formula  symmetry  method  K_0 [GPa]
SrCo2GeP  No. 107  ML-r²SCAN  79